Estimated by a model fitted to DFT

compound, functional, remark, work of separation [J/m²]
cubic V3Ge(111)/fcc Pt(100) junction, ML-r2SCAN+rVV10, -, 5.62
I4/mmm In(001) on Fm-3m Rb2Se(110), ML-r2SCAN+rVV10, this method failed a lab check: work of separation, 0.56
Fddd RuAl2(111) on Fm-3m HoN(100), ML-r2SCAN+rVV10, -, 1.99
tetragonal TaP(001)/tetragonal Ti4O5(100) junction, ML-r2SCAN+rVV10, -, 3.53
Pm-3m ScPt(110) on Fm-3m Rb2S(110), ML-r2SCAN+rVV10, this method failed a lab check: work of separation, 0.88
P63/mmc Mo2GaC(0001) on Fm-3m CeO2(110), ML-r2SCAN+rVV10, this method failed a lab check: work of separation, 2.66
cubic LaZn(110)/cubic TaN(100) junction, ML-r2SCAN+rVV10, -, 2.13
cubic Pd3Sn(111)/tetragonal NbTe4(100) junction, ML-r2SCAN+rVV10, -, 1.18